Estimated by a model fitted to DFT

We ran ML-predicted r2SCAN on Cd on the N site paired with a N vacancy in TaN (P-6m2) (WC-type) and found that its diffusion barrier is 4.53 eV.
When Si on interstitial sites carrying total charge +4 in ZnSe (F-43m) (zinc-blende) is calculated with ML-estimated r2SCAN, the kinetic barrier to long-range diffusion is 1.86 eV.
We ran surrogate r2SCAN on the 0 state of S(O) diffusing via V(O) in SnO (tetragonal) and found that its migration energy is 2.11 eV.
When vanadium hopping between interstitial positions in orthorhombic disilicon dinitride oxide (1+ charge state) is calculated with surrogate DFT (r2SCAN), the migration barrier is 0.52 eV.